* Ga in Rh at 850 K: ML-r2SCAN free energy change per solute atom on segregation from the bulk to grain boundaries -0.32 eV
* osmium in platinum at 500 K: ML-r2SCAN free energy change per solute atom on segregation from the bulk to grain boundaries 0.01 eV
* thallium in tantalum at 550 K: ML-r2SCAN free energy change per solute atom on segregation from the bulk to grain boundaries -0.53 eV
* Ir in Ni at 450 K: ML-r2SCAN free energy change per solute atom on segregation from the bulk to grain boundaries -0.22 eV
* manganese in silver at 600 K: ML-r2SCAN free energy change per solute atom on segregation from the bulk to grain boundaries -0.01 eV
* antimony in tungsten at 550 K: ML-r2SCAN free energy change per solute atom on segregation from the bulk to grain boundaries -1.84 eV
* Hf in hcp Co at 550 K: ML-r2SCAN free energy change per solute atom on segregation from the bulk to grain boundaries -0.68 eV
* magnesium in tantalum at 600 K: ML-r2SCAN free energy change per solute atom on segregation from the bulk to grain boundaries -0.64 eV